Estimates from a network trained on simulations for real and hypothetical materials (not simulated directly)

triclinic C25H35NO4 (P1) by ML-HSE06 -> estimated energy band gap 4.7 eV
CuInS2(110)/Ga2AsP(100) [zincblende (110)] by ML-r²SCAN+rVV10 with HSE06 band edges -> hole barrier from CuInS2 into Ga2AsP -0.4 eV
orthorhombic Sc4AuSiN (Cmcm), V_N[0] center, nitrogen-rich environment by ML-r²SCAN -> formation enthalpy 4.4 eV
Cu2CdSiTe4(001)/LaP(100) junction by ML-r²SCAN+rVV10 (remark: this method failed a lab check) -> interfacial work of separation 0.9 J m-2
triclinic Er11V2O4(PO4)7 (P1) by ML-r²SCAN+U -> heat of formation -3.4 eV per atom
amorphous Ga–La–Al–O–N (34.2 at.% Ga, 5.5 at.% La, 2.5 at.% Al, 46.8 at.% O and 11 at.% N) by ML-HSE06 (remark: a learned potential made the glass) -> estimated E_gap (incl. tail states) 3.6 eV
orthorhombic SiSe2 (Pnnm), (110) surface plane, from the bulk band edges by ML-HSE06 -> E_vac − E_VBM 6.4 eV
monoclinic Hf2SnPbBr12 (Pm) by ML-r²SCAN+rVV10 -> average electron effective mass 3 m₀
trigonal Sr3Ag2Zn2Sb4 (P-3m1) by ML-r²SCAN+rVV10 -> heat of formation -0.7 eV per atom
PtGe2/Si(001) interface, with Sn segregated at the interface by ML-r²SCAN -> specific interface energy γi 0.6 J m-2
Co2V2O7 (Fdd2) by ML-r²SCAN+U -> heat of formation -2.0 eV per atom
W, Mo in dilute solid solution by ML-r²SCAN -> heat of solution with respect to the pure elemental solute -0.1 eV
K2Ca3Ga4Sn2Te18 (P1) by ML-r²SCAN -> electronic contribution to the dielectric constant from r2SCAN 9
orthorhombic BaB2Se4 (Cccm), Cl_Se center by ML-HSE06 (remark: further charges may be stable) -> trap level Et − Ev (1+/0) 2.1 eV
monoclinic RuUS (P21/c) by ML-r²SCAN -> bulk modulus 133 GPa
tetragonal Mg8PdIn2 (I4/mmm), (101) surface plane by ML-r²SCAN -> surface formation energy 0.8 J m-2